# Learned estimates of DFT results for possibly hypothetical materials (not first-principles results)

ML-r2SCAN gives Ga2La3Ni7 (R-3m) a real part of the dielectric constant at a wavelength of 633 nm of -3.0. ML-r2SCAN gives FeIrMo2Ru2Si3 (P3m1) a real part of the dielectric constant at a wavelength of 633 nm of 7.3. ML-r2SCAN gives IrNY3 (Pm-3m) a real part of the dielectric constant at a wavelength of 633 nm of 2.8. ML-r2SCAN predicts that Pr3CoAs4 (Cmmm) has a real part of the dielectric constant at a wavelength of 633 nm of 6.4. ML-r2SCAN predicts that AgBaInPd (R3m) has a real part of the dielectric constant at a wavelength of 633 nm of -6.3. ML-r2SCAN predicts that STa2W3 (I4/mmm) has a real part of the dielectric constant at a wavelength of 633 nm of 1.1. ML-r2SCAN gives RhTi2Y (Immm) a real part of the dielectric constant at a wavelength of 633 nm of -2.7. ML-r2SCAN predicts that As2Ca4InNiPd7Sb2 (C2/m) has a real part of the dielectric constant at a wavelength of 633 nm of -1.9. ML-r2SCAN gives Cu8Ga3Mg9Ni10Y9Zn6 (P42/mmc) a real part of the dielectric constant at a wavelength of 633 nm of -8.4. ML-r2SCAN predicts that CuGe4Pt3 (Pm) has a real part of the dielectric constant at a wavelength of 633 nm of 2.1. ML-r2SCAN gives Cu2Ge2Pt5 (P-1) a real part of the dielectric constant at a wavelength of 633 nm of -4.0. ML-r2SCAN gives Hf3Ir3La2Ru4Sn3 (Imm2) a real part of the dielectric constant at a wavelength of 633 nm of 6.9. ML-r2SCAN gives ZrCu2Ga2 (I4/mmm) a real part of the dielectric constant at a wavelength of 633 nm of -1.0. ML-r2SCAN gives AuPt4Si3Sr2 (P-4m2) a real part of the dielectric constant at a wavelength of 633 nm of -6.0. ML-r²SCAN+rVV10 predicts that GaInPtTe3 (Cmcm) has a real part of the dielectric constant at a wavelength of 633 nm of 8.3. ML-r2SCAN gives Cu2Nb5Ni5 (C2/m) a real part of the dielectric constant at a wavelength of 633 nm of 0.7. ML-r2SCAN predicts that In3Ti7 (C2/m) has a real part of the dielectric constant at a wavelength of 633 nm of 1.1. ML-r2SCAN gives Ag3Ba2Cu4Ga (P-4m2) a real part of the dielectric constant at a wavelength of 633 nm of -10.8. ML-r2SCAN gives Au5BaSi2 (Pnma) a real part of the dielectric constant at a wavelength of 633 nm of -1.6. ML-r2SCAN predicts that Ag4Ba2MgSi3 (P-4m2) has a real part of the dielectric constant at a wavelength of 633 nm of -2.9. ML-r2SCAN predicts that P4V3 (Immm) has a real part of the dielectric constant at a wavelength of 633 nm of 7.0. ML-r²SCAN+rVV10 predicts that cubic perovskite AuBr3Cs has a real part of the dielectric constant at a wavelength of 633 nm of 0.0. ML-r2SCAN predicts that CrAmO4 (R-3m) has a real part of the dielectric constant at a wavelength of 633 nm of 4.1. ML-r2SCAN predicts that AlBaSc (P4/nmm) has a real part of the dielectric constant at a wavelength of 633 nm of 1.3. ML-r2SCAN predicts that B6Cr2Tm (Immm) has a real part of the dielectric constant at a wavelength of 633 nm of 0.6. ML-r2SCAN gives BaLa2O5Sc (Immm) a real part of the dielectric constant at a wavelength of 633 nm of 2.8. ML-r2SCAN gives Ba3NiPt2Sc2Si (Amm2) a real part of the dielectric constant at a wavelength of 633 nm of 1.4. ML-r2SCAN gives AuGa7SSe9Ti14Y32 (I4/mmm) a real part of the dielectric constant at a wavelength of 633 nm of 0.3. ML-r2SCAN gives Os2AlSi2 (I4/mmm) a real part of the dielectric constant at a wavelength of 633 nm of 9.5. ML-r2SCAN predicts that Sc2NiSb2 (P63/mmc) has a real part of the dielectric constant at a wavelength of 633 nm of 7.0. ML-r2SCAN predicts that Cr2Ir7Mn3Mo4 (R32) has a real part of the dielectric constant at a wavelength of 633 nm of 4.3. ML-r2SCAN gives Cu4Mg3Sc2 (P-3m1) a real part of the dielectric constant at a wavelength of 633 nm of -7.2.